Output of a DFT surrogate for real and hypothetical materials

crystal, space group, system, method, result
Sc2Al14In14CuAgO48, No. 21, at 300 kelvin, ML-r2SCAN, C_v-weighted anharmonic phonon linewidth as % of frequency 1.77
ordered InSn0.5Ge0.5Te2, No. 10, -, ML-r2SCAN+rVV10, average acoustic velocity 2.03 km s⁻¹
Ba2RhHfO6, P21/c, -, ML-r2SCAN, vibrational Helmholtz free energy at 1000 K -279 meV/atom
AgSn3In2, C2/c, -, ML-r2SCAN, figure of merit ρλ along the optimal transport axis 11.4 ×10⁻¹⁶ Ω m²
GeSeS, No. 12, -, ML-r2SCAN+rVV10, frequency of the highest phonon mode 412 cm-1
Mg3Al20B6, No. 225, "neutral vacancy on the Al sublattice, aluminum-rich environment", ML-r2SCAN, formation energy of the unrelaxed defect 1.00 eV
Rb2SnO2, No. 19, -, ML-r2SCAN, largest shear component of the piezoelectric strain tensor 7.6 pC/N
CaV5O12, P1, -, ML-r2SCAN+U and HSE06, integrated intensity of the strongest infrared absorption band 3813 km/mol
Na3ZnB5O10, P21/c, -, ML-r2SCAN shifted to the HSE06 gap, absorption coefficient at 589 nm from direct transitions 0.0 per μm
KOHfN, No. 46, -, ML-r2SCAN shifted to the HSE06 gap, maximum theoretical PV efficiency for a 0.5-micrometer-thick absorber (direct absorption only) 0.0 %
Y3Zr9Be24Ga4Cu7, I-4m2, -, ML-r2SCAN, reflectance at a wavelength of 633 nm 53.7 %
InSi2SnSe6, No. 15, -, ML-r2SCAN, lowest free-carrier plasma energy 0.92 eV